Machine-learning estimates, not calculations

crystal & symmetry & case & theory & result \\
\hline
monoclinic HfO$_2$ & - & Li–N complex (Li$_{i}$–N$_{i}$) & ML-predicted HSE06 & binding energy (positive if they attract) (Li_i(+1) + N_i(+2) → Li_i–N_i(+3)) -0.17 eV \\
θ-Al2O3 & C2/m & Zn on Al's site next to a vacancy of Al & estimated HSE06 & binding energy (positive if they attract) (Zn_Al(0) + v_Al(0) → Zn_Al–v_Al(0)) 0.45 eV \\
4H-SiC & - & defect pair of a Na interstitial and a vanadium interstitial & estimated HSE06 & binding energy (positive if they attract) (Na_i(+1) + vanadium_i(+2) → Na_i–vanadium_i(+3)) -0.57 eV \\
monoclinic ZrO$_2$ & P2$_1$/c & Ga–W complex (Ga$_{Zr}$–W$_{Zr}$) & estimated HSE06 & binding energy (positive if they attract) (Ga_Zr(+1) + W_Zr(+2) → Ga_Zr–W_Zr(+3)) 0.05 eV \\
rutile GeO$_2$ & - & Li–Ta complex (Li$_{Ge}$–Ta$_{Ge}$) & estimated HSE06 & binding energy (positive if they attract) (Li_Ge(-3) + Ta_Ge(+1) → Li_Ge–Ta_Ge(-2)) 1.7 eV \\
Si & - & Li–Mn complex (Li$_{i}$–Mn$_{i}$) & estimated HSE06 & binding energy (positive if they attract) (between neutral defects) 0.49 eV \\
zinc-blende GaAs & F-43m & Ge on Ga's site next to O on As's site & estimated HSE06 & binding energy (positive if they attract) (Ge_Ga(+1) + O_As(+1) → Ge_Ga–O_As(+2)) -0.28 eV \\
InP (indium phosphide) & - & Si–Mn complex (Si$_{In}$–Mn$_{i}$) & ML-predicted HSE06 & binding energy (positive if they attract) (Si_In(+1) + Mn_i(0) → Si_In–Mn_i(+1)) 0.14 eV \\
rutile SnO2 & P42/mnm & Se on O's site next to a vacancy of Sn & ML-predicted HSE06 & binding energy (positive if they attract) (Se_O(0) + v_Sn(-1) → Se_O–v_Sn(-1)) 3.82 eV \\
GaN (gallium nitride) & - & Hf–Li complex (Hf$_{Ga}$–Li$_{Ga}$) & ML-predicted HSE06 & binding energy (positive if they attract) (Hf_Ga(+1) + Li_Ga(-1) → Hf_Ga–Li_Ga(0)) 0.75 eV \\
beta-Ga2O3 & C2/m & Mg on Ga's site next to P on O's site & ML-predicted HSE06 & binding energy (positive if they attract) (Mg_Ga(0) + P_O(+5) → Mg_Ga–P_O(+5)) 2.41 eV \\
bixbyite In$_2$O$_3$ & - & Be–Hf complex (Be$_{In}$–Hf$_{In}$) & ML-HSE06 & binding energy (positive if they attract) (between neutral defects) 1.99 eV \\
HfZrO4 & Pc & vacancy of Hf next to interstitial K, an ordered alloy & estimated HSE06 & binding energy (positive if they attract) (v_Hf(-4) + K_i(+1) → v_Hf–K_i(-3)) 2.68 eV \\
quartz (SiO$_2$) & P3$_2$21 & As–C complex (As$_{O}$–C$_{O}$) & estimated HSE06 & binding energy (positive if they attract) (As_O(+1) + C_O(0) → As_O–C_O(+1)) 3.75 eV \\